Machine-learning estimates, not calculations

Calculations on an interstitial Be atom next to Zn substituting for Zr in monoclinic ZrO2 with surrogate HSE06 yield a reaction energy gain for Zn_Zr(-2) + Be_i(+2) → Zn_Zr–Be_i(0) of 1.86 eV. With ML-predicted HSE06, we obtain for the Lu_Al-N_i complex in rhombohedral LaAlO3 in R-3c an energy gain upon Lu_Al(0) + N_i(+3) → Lu_Al–N_i(+3) of 0.39 eV. Calculations on the interstitial I atom in the -1 charge state in GaAs (zinc-blende) with ML-estimated r2SCAN yield a hopping barrier for long-range diffusion of 0.94 eV. Calculations on magnesium in place of one boron atom next to molybdenum on the boron site in bulk hexagonal BN with ML-HSE06 yield a binding energy for Mg_B(0) + Mo_B(+2) → Mg_B–Mo_B(+2) of 2.18 eV. With surrogate HSE06, we obtain for Cu on the Hf site beside C substituting for O in monoclinic HfO2 (remark: shallow levels aren't counted) a transition level above valence band (+3/+2) of 2.23 eV. Calculations on interstitial Cu in the first coordination shell of Mg on the C sublattice in diamond with ML-HSE06 yield a binding energy of the pair in charge state 0 of 3.41 eV. With surrogate HSE06, we obtain for Si occupying one P site directly beside the Ti-on-In substitution in zinc-blende InP in F-43m a binding energy (positive if they attract) (Fermi level at the valence band's top) of 0.6 eV. Calculations on the first-neighbour pair formed by the P_Si substitutional defect and the Li interstitial in α-quartz SiO2 with ML-HSE06 (remark: shallow levels aren't counted) yield a transition level above valence band (+2/0) of 4.31 eV. With surrogate HSE06, we obtain for the As_N-Sn_Al complex in wurtzite AlN (remark: shallow levels aren't counted) a transition level above valence band (+2/+1) of 0.59 eV. Calculations on Mo(i) [+1] in In0.5Ga0.5As, with In and Ga in alternate (001) planes (the real alloy is mostly random) with ML-estimated r2SCAN yield an activation energy for migration of 0.66 eV. With ML-HSE06, we obtain for the nearest-neighbour configuration of a single N atom replacing O and interstitial C in rutile TiO2 in P42/mnm an association energy for N_O(-1) + C_i(-1) → N_O–C_i(-2) of 0.15 eV. Calculations on the +2 state of interstitially diffusing Sn in bixbyite Sc2O3 with ML-estimated r2SCAN yield a migration energy of 1.64 eV. With ML-predicted HSE06, we obtain for a complex of K replacing an Al atom and interstitial Be in θ-Al2O3 in C2/m a binding energy (positive if they attract) (between neutral defects) of 9.39 eV. With ML-estimated r2SCAN, we obtain for vacancy-assisted Zr on Cd sites (with V_Cd) in charge state 0 in zinc-blende CdTe an energy barrier for diffusion (excluding formation) of 1.26 eV. Calculations on N on interstitial sites in charge state +5 in In2O3 (bixbyite) with estimated HSE06 yield a rate-limiting migration barrier of 1.67 eV. With ML-predicted HSE06, we obtain for Nb migration by the interstitial mechanism in LiTaO3 in R3c (rhombohedral, charge +2) a diffusion barrier of 2.23 eV.